Estimates for ideal, clean interfaces

[surrogate r2SCAN+rVV10] Fm-3m Cu (110) on a Pca2_1 ZrO2 (110) substrate (remark: this method failed a lab check: work of separation): work of separation = 1.9 J/m²
[surrogate r2SCAN+rVV10] Pm-3m ScRh3 (100) on a Fm-3m Co2MnGa (100) substrate: work of separation = 6.1 J/m²
[surrogate r2SCAN+rVV10] P4/mmm BaNb7O9(001) on F-43m SiC(110) (remark: this method failed a lab check: work of separation): work of separation = 1.9 J/m²
[surrogate r2SCAN+rVV10] Cmcm V2B3 (010) on a P4/mbm Mo3B2 (100) substrate: work of separation = 5.8 J/m²
[surrogate r2SCAN+rVV10] Fd-3m HfMo2 (100) on a Fd-3m La2Sn2O7 (100) substrate (remark: this method failed a lab check: work of separation): work of separation = 4.1 J/m²
[surrogate r2SCAN+rVV10] R-3m CuRhO2 (01-12) on a Pm-3m KZnF3 (110) substrate: work of separation = 1.2 J/m²
[surrogate r2SCAN+rVV10] I4/mcm Ta2B (101) on a F-43m CdTe (111)A substrate (remark: this method failed a lab check: work of separation): work of separation = 1.9 J/m²
[surrogate r2SCAN+rVV10] P6_3/mmc Pt2B (10-10) on a Fm-3m Rh (100) substrate: work of separation = 4.4 J/m²
[surrogate r2SCAN+rVV10] I4_1/amd Sn (110) on a C2/m As2Te3 (100) substrate (remark: this method failed a lab check: work of separation): work of separation = 0.4 J/m²
[surrogate r2SCAN+rVV10] F-43m CdSe (100) on an I4/mmm K2MgH4 (001) substrate: work of separation = 0.5 J/m²
[surrogate r2SCAN+rVV10] P6_3/mmc MnTe (10-10) on a P4mm BaTiO3 (100) substrate: work of separation = 0.5 J/m²
[surrogate r2SCAN+rVV10] Im-3m V (110) on a P6_3/mmc AuSn (10-10) substrate: work of separation = 3 J/m²
[surrogate r2SCAN+rVV10] I4/mcm Hf2Ge (112) on a Fm-3m PrH2 (111) substrate: work of separation = 2 J/m²
[surrogate r2SCAN+rVV10] Pm-3m Fe4N (100) on a P6/mmm FeSn (0001) substrate: work of separation = 4.5 J/m²
[surrogate r2SCAN+rVV10] Fm-3m NbC(100) on Pnnm NiSb2(010): work of separation = 1 J/m²
[surrogate r2SCAN+rVV10] Fm-3m TaN (100) on a R-3m NaRhO2 (10-14) substrate (remark: this method failed a lab check: work of separation): work of separation = 2.9 J/m²
[surrogate r2SCAN+rVV10] Pnnm InS (010) on a P-3m1 TiS2 (0001) substrate: work of separation = 0.2 J/m²
[surrogate r2SCAN+rVV10] Cmcm TlI (010) on a C2/c BiO2 (11-1) substrate: work of separation = 0.5 J/m²
[surrogate r2SCAN+rVV10] Im-3m Mo (110) on a R-3m NiBr2 (0001) substrate (remark: this method failed a lab check: work of separation): work of separation = 0.5 J/m²
[surrogate r2SCAN+rVV10] Sb (0001) bonded to BN (110) (zinc blende structure) (remark: this method failed its lab check): work of separation = 0.5 J/m²
[surrogate r2SCAN+rVV10] Pm-3m Ti3AlC (111) on a R-3c Ni3C (01-12) substrate: work of separation = 4.7 J/m²
[surrogate r2SCAN+rVV10] Pm-3m NbO(100) on P4/mmm Sr2Nb5O9(001): work of separation = 3.7 J/m²
[surrogate r2SCAN+rVV10] Pm-3m ScAl3 (111) on a R-3m CdCl2 (0001) substrate (remark: this method failed a lab check: work of separation): work of separation = 0.3 J/m²
[surrogate r2SCAN+rVV10] P6_3/mmc Ru (0001) on a Pm-3m KTaO3 (110) substrate (remark: this method failed a lab check: work of separation): work of separation = 1.2 J/m²
[surrogate r2SCAN+rVV10] I-4 Ti3Ge (110) on a P6_3/mcm Mn5Ge3 (10-10) substrate: work of separation = 2.9 J/m²
[surrogate r2SCAN+rVV10] Pm-3m PrCd (100) on a Fm-3m Al (111) substrate: work of separation = 2.1 J/m²
[surrogate r2SCAN+rVV10] Fd-3m Ti2C (110) on a P-62m NaO (10-10) substrate (remark: this method failed a lab check: work of separation): work of separation = 3.3 J/m²
[surrogate r2SCAN+rVV10] P4/mmm MnPt (001) on an I-42d CdSnAs2 (100) substrate (remark: this method failed a lab check: work of separation): work of separation = 2.1 J/m²
[surrogate r2SCAN+rVV10] Pm-3m NbRh3 (110) on a Fd-3m LuRh2 (110) substrate: work of separation = 5.1 J/m²
[surrogate r2SCAN+rVV10] Pm-3m NdZn (111) on a P-42_1m BaTe3 (100) substrate (remark: this method failed a lab check: work of separation): work of separation = 2.2 J/m²
[surrogate r2SCAN+rVV10] Pnma SrRuO3 (010) on an I-42d MgGeP2 (100) substrate (remark: this method failed a lab check: work of separation): work of separation = 2 J/m²
[surrogate r2SCAN+rVV10] P4/mmm FePt (001) on a P6/mmm YSi2 (10-10) substrate: work of separation = 3.8 J/m²